Estimates for ideal, clean interfaces

Fm-3m Al(100) on Imma SiB3(110); ML-r2SCAN+rVV10 (remark: this method failed a lab check: work of separation); work of separation: 2.29 J/m²
Re(10-11) (P63/mmc)/Sr3V2O8(0001) (R-3m) junction; ML-r2SCAN+rVV10 (remark: this method failed a lab check: work of separation); work of separation: 1.35 J/m²
FePd(101) (P4/mmm)/Cu2CdSnTe4(103) (I-42m) junction; ML-r2SCAN+rVV10 (remark: this method failed a lab check: work of separation); work of separation: 1.78 J/m²
P63/mmc PtSb(10-11) on Fm-3m RbBr(100); ML-r2SCAN+rVV10 (remark: this method failed a lab check: work of separation); work of separation: 0.41 J/m²
PrBr3(10-10) (P63/m)/Mg4Ta2O9(0001) (P-3c1) junction; ML-r2SCAN+rVV10; work of separation: 0.36 J/m²
I-42m Cu2HgGeS4(110) on P-3m1 HfS2(0001); ML-r2SCAN+rVV10; work of separation: 0.24 J/m²
PtIn2(110) (Fm-3m)/SrSn(111) (Cmcm) junction; ML-r2SCAN+rVV10; work of separation: 1.38 J/m²
MoP(10-10) (P-6m2)/Ni3Si(110) (Pm-3m) junction; ML-r2SCAN+rVV10; work of separation: 4.09 J/m²
Ru(0001) (P63/mmc)/VIr3(111) (Pm-3m) junction; ML-r2SCAN+rVV10; work of separation: 6.25 J/m²
Ba3Nb2O8(01-12) (R-3m)/Sr2Nb2O7(010) (Cmc21) junction; ML-r2SCAN+rVV10; work of separation: 1.08 J/m²
NbN(10-10) (P-6m2)/CaH2(011) (Pnma) junction; ML-r2SCAN+rVV10 (remark: this method failed a lab check: work of separation); work of separation: 1.55 J/m²
Ir(111) on an Y2Si2O7(111) substrate; ML-r2SCAN+rVV10 (remark: this method failed a lab check: a work of adhesion's change between two substrates); work of separation: 0.93 J/m²
ErMg(111) (Pm-3m)/Ca(111) (Fm-3m) junction; ML-r2SCAN+rVV10; work of separation: 1.5 J/m²
Pm-3m Cu3Au(111) on Fm-3m Cu(100); ML-r2SCAN+rVV10; work of separation: 3.12 J/m²
P-3m1 TiTe2(0001) on P3121 AlAsO4(0001); ML-r2SCAN+rVV10 (remark: this method failed a lab check: work of separation); work of separation: 0.26 J/m²
CaUO4(01-12) (R-3m)/BaF2(111) (Fm-3m) junction; ML-r2SCAN+rVV10; work of separation: 0.49 J/m²
HfN(100) (Fm-3m)/W5Si3(110) (I4/mcm) junction; ML-r2SCAN+rVV10; work of separation: 2.9 J/m²
Pt3Sn(111) on a ZnWO4(010) substrate; ML-r2SCAN+rVV10 (remark: this method failed a lab check: a work of adhesion's change between two substrates); work of separation: 0.74 J/m²
Pd(100) (Fm-3m)/SrZn2P2(0001) (P-3m1) junction; ML-r2SCAN+rVV10 (remark: this method failed a lab check: work of separation); work of separation: 2.41 J/m²
TiSi2(010) (Cmcm)/Cu2SnTe3(010) (Imm2) junction; ML-r2SCAN+rVV10; work of separation: 1.42 J/m²
P6/mmm ScB2(0001) on R-3m PtCoO2(01-12); ML-r2SCAN+rVV10; work of separation: 4.41 J/m²
ZrSi2(021) (Cmcm)/SiS2(110) (Ibam) junction; ML-r2SCAN+rVV10 (remark: this method failed a lab check: work of separation); work of separation: 0.28 J/m²
SnF3(111) (Fm-3m)/Cu2O(111) (Pn-3m) junction; ML-r2SCAN+rVV10; work of separation: 0.65 J/m²
I-4 Ni3P(100) on Pnnm PtGe2(101); ML-r2SCAN+rVV10; work of separation: 2.7 J/m²